Predictions of a model fitted to DFT for materials that may not exist:

Compound	Space group	Case	Method	Remark	Result
W(110)/CaMoO<sub>4</sub>(001) stack	-	-	ML-r²SCAN+rVV10 with HSE06 band edges	-	n-SBH 0.67 eV
YAsS	Pnma	-	ML-r²SCAN+rVV10	-	bulk modulus 91 GPa
Pt(Nb) alloy at 550 K	-	-	ML-r²SCAN	-	free energy of solute segregation to grain boundaries -0.07 eV
Cmcm TaB(010) on P-43m Cu3TaS4(110), fit 2	-	-	ML-r²SCAN+rVV10 with HSE06 band edges	this method failed a lab check	n-SBH 1.14 eV
P63/mmc NbSe2(0001) on F-43m BAs(110)	-	-	ML-r²SCAN+rVV10 with HSE06 band edges	this method failed a lab check	n-SBH 1.27 eV
Cs<sub>3</sub>Na<sub>9</sub>Ni<sub>8</sub>Se<sub>16</sub>	P2<sub>1</sub>/c	-	ML-r²SCAN	-	effective mass of a hole (m*<sub>h</sub>) 6.0 mₑ
Pnma SrGd2O4(100) on P63mc PbI2(0001) [4H polytype], fit 2	-	-	ML-r²SCAN+rVV10	this method failed a lab check	work of separation (WoS) 0.25 J m-2
Na2MgGeO4	Pc	-	ML-HSE06	-	predicted energy gap 5.28 eV
strontium metatantalate (SrTa<sub>2</sub>O<sub>6</sub>)	C2/c	strontium self-interstitial	ML-r²SCAN+rVV10 with HSE06 band edges	further charges may be stable	ε(+/0) − E<sub>v</sub> 4.77 eV
BaTiO3/Ca0.5Pb0.5Sn0.75Ge0.25O3 on Sr0.5Pb0.5Sn0.75Ti0.25O3(001)	-	-	an ML model of a dielectric-dependent hybrid with spin–orbit coupling	this method failed a lab check	electron barrier from BaTiO<sub>3</sub> into Ca<sub>0.5</sub>Pb<sub>0.5</sub>Sn<sub>0.75</sub>Ge<sub>0.25</sub>O<sub>3</sub> 0.25 eV
monolayer Sb2Te3 on Td-WTe2	-	-	ML-r²SCAN+rVV10	-	W<sub>ad</sub> (unrelaxed) 0.26 J m-2
CdAu2Se4	I41/a	-	ML-r²SCAN	-	electron effective mass m* 0.61 mₑ